Surrogate-model predictions for real and hypothetical materials (not calculations).

Calculations on In0.5625Al0.4375As0.6875Sb0.3125/In0.0625Al0.1875Ga0.75Sb, (001) orientation, at the in-plane lattice constant of GaSb with ML-HSE06+SOC (remark: this method failed a lab check) yield a valence band step from In0.0625Al0.1875Ga0.75Sb to In0.5625Al0.4375As0.6875Sb0.3125 of -0.46 eV.
Calculations on AlAs0.1875P0.8125/Al0.0625Ga0.9375As0.6875P0.125Sb0.1875 on GaAs(001) with ML-HSE06+SOC (remark: this method failed a lab check) yield a valence band step from Al0.0625Ga0.9375As0.6875P0.125Sb0.1875 to AlAs0.1875P0.8125 of -1.06 eV.
With ML-HSE06+SOC, we obtain for GaAs/In0.875Ga0.125As0.9375P0.0625, (001) orientation, at the in-plane lattice constant of GaAs (remark: this method failed a lab check) a valence band step from In0.875Ga0.125As0.9375P0.0625 to GaAs of -0.28 eV.
With ML-HSE06+SOC, we obtain for In0.875Ga0.125As0.8125Sb0.1875/InSb0.125As0.875, (001) orientation, at the in-plane lattice constant of GaSb (remark: this method failed a lab check) a valence band step from InAs0.875Sb0.125 to In0.875Ga0.125As0.8125Sb0.1875 of 0.04 eV.